## amorphous Si68Al13B12Hf7 oxide
ML-r2SCAN with HSE06's shift results
remark: a learned potential made the glass; this method failed a lab check
predicted Tauc gap energy E_T: 6.64 eV